- LaAlZnIr (P3m1): ML-r2SCAN+rVV10 ε2 at 3 eV excluding the intraband (Drude) term 11.0
- La4BiTe2O (P2/m): ML-r2SCAN+rVV10 R at the reflectance dip 21.3 %
- Hf2Pd (I4/mmm): ML-r2SCAN ε2 at 5 eV excluding the intraband (Drude) term 10.5
- CuTlIn2Te6 (P-62m): ML-r2SCAN+rVV10 unsigned degree of spin polarisation at EF 2.7 %